Surrogate-model predictions

the RuTe$_2$(110)/ZnF$_2$(110) interface was studied in estimated r2SCAN+rVV10, where its work of separation equals 0.56 J m⁻².
the YGe$_3$(001)/Re(10-10) interface was studied in estimated r2SCAN+rVV10, where its work of separation equals 3.31 J m⁻².
Within estimated r2SCAN+rVV10, the TaP(101)/GeS(100) interface (remark: this method failed a lab check: work of separation) is found to have a work of separation of 0.88 J m⁻².
Within estimated r2SCAN+rVV10, the FeRh(100)/Bi$_2$Ir$_2$O$_7$(100) interface is found to have a work of separation of 4.16 J m⁻².
Within estimated r2SCAN+rVV10, the Ag(100)/Pt(111) interface is found to have a work of separation of 3.15 J m⁻².
the Ti$_5$Te$_4$(110)/HfB$_2$(10-11) interface was studied in estimated r2SCAN+rVV10, where its work of separation equals 1.44 J m⁻².
Within estimated r2SCAN+rVV10, the Ti(0001)/YIr$_2$(110) interface is found to have a work of separation of 5.3 J m⁻².
the Gd$_2$BiO$_2$(001)/ZrMo$_2$(100) interface was studied in estimated r2SCAN+rVV10, where its work of separation equals 3.18 J m⁻².
Au(111) on Si-ended V$_3$Si(111) (A15 type) was studied in estimated r2SCAN+rVV10 (remark: this method has passed no lab check, and failed one on pairs that react), where its work of separation equals 2.89 J m⁻².
Pnma CoB(110) on Pm-3m ScPd3(100) was studied in estimated r2SCAN+rVV10, where its work of separation equals 3.99 J m⁻².
Within estimated r2SCAN+rVV10, the V$_3$B$_4$(001)/FeB(001) interface is found to have a work of separation of 4.55 J m⁻².
Within estimated r2SCAN+rVV10, the SrMg$_2$N$_2$(0001)/SrMg$_2$Sb$_2$(0001) interface is found to have a work of separation of 0.99 J m⁻².